Surrogate-model predictions

estimated r2SCAN+rVV10 predicts that P-421c Pd4S(001) on Fm-3m LaTe(100) has an ideal work of separation (W_sep) of 2.63 J/m^2.
estimated r2SCAN+rVV10 gives Ru(0001) on TaSi2(10−11) (C40 structure) (remark: this method has passed no lab check, and failed one on pairs that react) a separation work of 4.55 J/m^2.
estimated r2SCAN+rVV10 gives a dinickel silicide (100)/cesium hexachloroplatinate (100) stack (remark: this method failed a lab check: work of separation) an ideal work of separation (W_sep) of 0.57 J/m^2.
estimated r2SCAN+rVV10 predicts that a nickel germanide (001)/CaCd₂As₂(101̄1) stack (remark: this method failed a lab check: work of separation) has an ideal work of separation (W_sep) of 1.08 J/m^2.
estimated r2SCAN+rVV10 predicts that a PdGa(111)/Ir₄Si₅(001) stack has an ideal work of separation (W_sep) of 3.35 J/m^2.
estimated r2SCAN+rVV10 predicts that a lithium(111)/molybdenum diselenide (0001) stack (remark: this method failed a lab check: work of separation) has an ideal work of separation (W_sep) of 0.92 J/m^2.
estimated r2SCAN+rVV10 predicts that a Bi₂TeO₅(100)/Si₃Ge(110) [diamond structure (100)] stack has an ideal work of separation (W_sep) of 1.16 J/m^2.
estimated r2SCAN+rVV10 predicts that a sodium(111)/aluminum nitride (101̄0) stack (remark: this method failed a lab check: work of separation) has an ideal work of separation (W_sep) of 1.13 J/m^2.
estimated r2SCAN+rVV10 predicts that a Pd₃B(110)/indium(110) stack has an ideal work of separation (W_sep) of 2.69 J/m^2.
estimated r2SCAN+rVV10 gives a TiRe(110)/KLaTe₂(0001) stack (remark: this method failed a lab check: work of separation) an ideal work of separation (W_sep) of 0.4 J/m^2.
estimated r2SCAN+rVV10 predicts that Ru(0001) on NbSi2(0001) (C40 structure) (remark: this method has passed no lab check, and failed one on pairs that react) has a separation work of 4.84 J/m^2.
estimated r2SCAN+rVV10 predicts that a bismuth iridate (100)/niobium ditelluride (101̄) stack has an ideal work of separation (W_sep) of 0.59 J/m^2.
estimated r2SCAN+rVV10 gives a barium oxide (100)/BST50(110) [perovskite (100)] stack an ideal work of separation (W_sep) of 3.03 J/m^2.
estimated r2SCAN+rVV10 predicts that P63/mmc NiAs(10-11) on Pm-3m NiAl(111) has an ideal work of separation (W_sep) of 3.1 J/m^2.
estimated r2SCAN+rVV10 gives a NdZn(100)/lanthanum monotelluride (100) stack an ideal work of separation (W_sep) of 1.31 J/m^2.
estimated r2SCAN+rVV10 predicts that a Sc₃InN(110)/V₂GaC(0001) stack has an ideal work of separation (W_sep) of 2.45 J/m^2.
estimated r2SCAN+rVV10 predicts that P21/m ZrTe3(001) on Pnma CaSnO3(001) (remark: this method failed a lab check: work of separation) has an ideal work of separation (W_sep) of 0.4 J/m^2.
estimated r2SCAN+rVV10 gives a MnGa(001)/ErMg(100) stack an ideal work of separation (W_sep) of 2.7 J/m^2.
estimated r2SCAN+rVV10 gives rhenium(0001) on top of cuprous oxide (111) (remark: this method failed a lab check: a work of adhesion's change between two substrates) a separation work of 2.89 J/m^2.
estimated r2SCAN+rVV10 gives a nickel antimonide (101̄1)/titanium digermanide (111) stack an ideal work of separation (W_sep) of 2.18 J/m^2.
estimated r2SCAN+rVV10 gives P6/mmm YbSi2(10-11) on Cmcm YGe3(001) an ideal work of separation (W_sep) of 1.53 J/m^2.
estimated r2SCAN+rVV10 gives a lanthanum fluorosulfide (101)/Sr₃Sn₂O₇(100) stack an ideal work of separation (W_sep) of 0.83 J/m^2.
estimated r2SCAN+rVV10 predicts that a diplatinum silicide (101)/Ru₅Si₃(110) stack has an ideal work of separation (W_sep) of 3.41 J/m^2.
estimated r2SCAN+rVV10 predicts that Pt₃Sn(111) on top of dimolybdenum carbide (101) (remark: this method has passed no lab check, and failed one on pairs that react) has a separation work of 3.58 J/m^2.